Estimates, from a fitted model

# ML-estimated bulk modulus [GPa]; ML-estimated thermal conductivity [W/(m K)]; ML-estimated mean atomic volume [Å³]; ML-estimated formation enthalpy [eV/atom]; ML-estimated Debye temperature [K]
Fe$_{0.95}$Co$_{0.05}$ (#225), 160 60 11.82 0.01 459
MgTiCu2Co2, 130 17 13.33 -0.17 378
CdKZn$_2$F$_7$, 68 2.2 13.59 -2.7 336
P$_2$GeMo$_5$ (#140), 240 13 14.41 -0.40 435
NiScS$_2$, 90 3.9 16.76 -1.5 378
CeBIr$_3$ (#99), 210 6.1 15.10 -0.68 238
Nb$_{0.77}$S$_{0.23}$O$_2$, 110 2.0 13.64 -2.6 424
CsNaCeO$_3$, 64 1.8 17.98 -2.7 299
AgSe, 41 2.3 22.7 -0.10 152
Co$_2$NiCuO$_4$, 180 34 9.74 -1.2 479
Mn0.11Fe0.89S, 73 3.0 16.61 -0.57 313
Ce3MgAs5, 74 1.6 24.0 -1.3 252
As$_{0.241}$MoPt$_{0.723}$, 280 7.7 15.22 -0.29 324
Ba$_2$V$_2$InHO$_9$, 67 1.7 14.49 -2.6 340
Ca$_{0.04}$Eu$_{0.96}$B$_{0.32}$Pd$_3$, 130 17 16.79 -0.67 227
Fm-3m PdPt4, 270 60 14.94 0.00 244
Zn$_{0.9}$Mn$_{0.1}$Se, 64 4.6 22.9 -0.9 256
Si0.54Sn1.46O4, 220 28 10.96 -2.2 604
Ca$_{1.01}$Cd$_{0.101}$Fe$_{0.01}$Si$_{0.98}$Sn$_{0.909}$O$_5$, 120 3.2 12.21 -2.8 506
MnReNi, 220 29 12.79 -0.05 409
Er2CoS4, 78 1.9 21.3 -1.8 279
SmLu$_2$FeO$_6$, 170 3.1 12.51 -3.3 415
Hg$_3$B$_2$S$_6$ (#167), 24 1.2 21.6 -0.31 150
Sr2NiSeO6, 130 2.5 11.95 -2.1 390